Task: estimate the ML-r2SCAN+rVV10 result for a (31-1)-oriented K3AcSc2Te6 surface (space group C2/m, monoclinic).
Answer: ionization energy 4.69 eV

Task: estimate the ML-r2SCAN+U+rVV10 result for the (10-1) surface of W2Mo3O15 (space group P21).
Answer: ionization energy 8.42 eV

Q: What does ML-r2SCAN meta-GGA give for a (010)-oriented Ba4ErRu3O12 surface (space group Cm, monoclinic) (remark: 4f levels left out)?
A: The ionization energy is 3.21 eV.

Q: What does ML-r2SCAN meta-GGA give for the (010) surface of Sr2Fe(CN)2 (space group Ibam)?
A: The ionization energy is 2.00 eV.

Q: What does ML-r2SCAN+rVV10 give for the (10-10) surface of LaAl3C3 (space group P63/mmc)?
A: The ionization energy is 3.60 eV.

Q: What does ML-r2SCAN+rVV10 give for a (001)-oriented KCuAu2S2 surface (space group C2/m, monoclinic)?
A: The ionization energy is 3.73 eV.

Q: What does ML-r2SCAN meta-GGA give for a (010)-oriented tri-α-PbO2-type ZnTa2O6 surface?
A: The ionization energy is 7.95 eV.

Q: What does ML-r2SCAN meta-GGA give for a (31-1)-oriented Na3Ca2AuO6 surface (space group C2/m, monoclinic)?
A: The ionization energy is 4.48 eV.

Q: What does ML-r2SCAN+rVV10 give for a (010)-oriented CsBiO2 surface (space group C2/c, monoclinic)?
A: The ionization energy is 3.74 eV.

Q: What does ML-r2SCAN+rVV10 give for a (101)-oriented BaAl2Se4 surface (space group I4/m, tetragonal)?
A: The ionization energy is 6.00 eV.

Q: What does ML-r2SCAN meta-GGA give for a (11-20)-oriented Ga3Ge3B2C3N5 surface (space group P3m1, trigonal)?
A: The ionization energy is 5.20 eV.

Task: estimate the ML-r2SCAN meta-GGA result for a (110)-oriented Rb2S3 surface (space group Cmc21, orthorhombic).
Answer: ionization energy 3.74 eV